Machine-learning estimates, not calculations

When Fm-3m Ca(100) on Im-3m W(100) is calculated with ML-predicted r2SCAN+rVV10, the work of separation per unit area is 2.02 J/m².

When Pnma Pd3B(001) on I-42d CuGaS2(110) is calculated with ML-predicted r2SCAN+rVV10 (remark: this method failed a lab check: work of separation), the work of separation per unit area is 1.52 J/m².

When P6/mmm SrPd5(11-21) on Pbcn V2C(010) is calculated with ML-predicted r2SCAN+rVV10, the work of separation per unit area is 3.85 J/m².

We ran ML-predicted r2SCAN+rVV10 on Ag(001) on a CaCO3(10−14) substrate (remark: this method failed a lab check: a work of adhesion's change between two substrates) and found that its interface separation energy is 0.53 J/m².

When vacancy-ordered double perovskite Cs2ZrCl6(110) on a tetragonal AlInAs2(112) [zincblende (110)] substrate is calculated with ML-predicted r2SCAN+rVV10, the work of separation per unit area is 0.19 J/m².

We ran ML-predicted r2SCAN+rVV10 on NaCl-type PaAs(100) on a cubic NiAl(111) substrate and found that its work of separation per unit area is 2.72 J/m².

We ran ML-predicted r2SCAN+rVV10 on P4132 Mo3Al2C(100) on R-3m LiPb(10-11) and found that its work of separation per unit area is 2.28 J/m².

We ran ML-predicted r2SCAN+rVV10 on cubic YIr2(100) on a cubic TbHg(100) substrate and found that its work of separation per unit area is 4.11 J/m².

When tetragonal WSi2(101) on a trigonal TiSe2(0001) substrate is calculated with ML-predicted r2SCAN+rVV10, the work of separation per unit area is 0.7 J/m².

When P63/mmc Co(0001) on P21/c TaON(11-1) is calculated with ML-predicted r2SCAN+rVV10 (remark: this method failed a lab check: work of separation), the work of separation per unit area is 2.06 J/m².

When cubic CsAu(110) on a cubic CoAl2O4(110) substrate is calculated with ML-predicted r2SCAN+rVV10, the work of separation per unit area is 0.76 J/m².

We ran ML-predicted r2SCAN+rVV10 on Fd-3m HfW2(111) on Fm-3m Li2Te(110) (remark: this method failed a lab check: work of separation) and found that its work of separation per unit area is 1.44 J/m².

We ran ML-predicted r2SCAN+rVV10 on cubic ZrMo2(111) on a rhombohedral Al2O3(01-12) substrate (remark: this method failed a lab check: work of separation) and found that its work of separation per unit area is 2.2 J/m².

We ran ML-predicted r2SCAN+rVV10 on bcc Cr(111) on a tetragonal Cu2S(100) substrate (remark: this method failed a lab check: work of separation) and found that its work of separation per unit area is 2.47 J/m².

When AlB2-type YbSi2(11-20) on a tetragonal Zr2Si(211) substrate is calculated with ML-predicted r2SCAN+rVV10, the work of separation per unit area is 2.61 J/m².

We ran ML-predicted r2SCAN+rVV10 on trigonal Ta2C(01-11) on a tetragonal Mo2N(001) substrate and found that its work of separation per unit area is 4.14 J/m².

We ran ML-predicted r2SCAN+rVV10 on P63/mmc Dy(0001) on P42/mnm IrO2(110) and found that its work of separation per unit area is 5.87 J/m².

When tetragonal CuAlS2(103) on a tetragonal Ba4Sb2O(101) substrate is calculated with ML-predicted r2SCAN+rVV10, the work of separation per unit area is 1.53 J/m².

When hexagonal YB2(11-20) on a tetragonal TiAlN2(110) [rock salt (100)] substrate is calculated with ML-predicted r2SCAN+rVV10, the work of separation per unit area is 2.04 J/m².

When B1 HoS(100) on a hexagonal NdGa2(10-12) substrate is calculated with ML-predicted r2SCAN+rVV10, the work of separation per unit area is 1.39 J/m².

When hexagonal Zr5Si3(0001) on a hexagonal Hf5Ge3(0001) substrate is calculated with ML-predicted r2SCAN+rVV10, the work of separation per unit area is 4.47 J/m².

When Nb(110) on an YB2(10−11) substrate is calculated with ML-predicted r2SCAN+rVV10 (remark: this method has passed no lab check, and failed one on pairs that react), the interface separation energy is 3.16 J/m².

When Ni(001) on a N-terminated Ta2N(11−21) substrate is calculated with ML-predicted r2SCAN+rVV10 (remark: this method has passed no lab check, and failed one on pairs that react), the interface separation energy is 3.46 J/m².

When cubic Fe(100) on an orthorhombic FeAl6(001) substrate is calculated with ML-predicted r2SCAN+rVV10, the work of separation per unit area is 4.14 J/m².